Estimates from a network trained on simulations for known or invented materials (not simulated directly)

Calculations on the (310) surface of Ba3MgO (Pm-3m) with ML-r2SCAN+rVV10 yield a work function of 2.40 eV. Calculations on cubic ordered Sr0.25Ba0.75(210) (#225) with ML-r2SCAN yield a work function of 2.38 eV. Calculations on the (131) face of orthorhombic FePt5 intermetallic (#65) with ML-r2SCAN yield a work function of 5.42 eV. Calculations on hexagonal erbium tin arsenide Er2SnAs2(11-28) (#194) with ML-r2SCAN+rVV10 yield a work function of 4.00 eV. With ML-r2SCAN, we obtain for the (130) face of orthorhombic La2Mn3Pd5 intermetallic (#72) a work function of 3.45 eV. Calculations on trigonal Y6NBi2(10-12) (#164) with ML-r2SCAN yield a work function of 3.12 eV. Calculations on the (311) surface of Sc3Al3C (Fd-3m) with ML-r2SCAN yield a work function of 3.45 eV. Calculations on the (110) surface of Sn4Si (C2/c) with ML-r2SCAN yield a work function of 4.44 eV.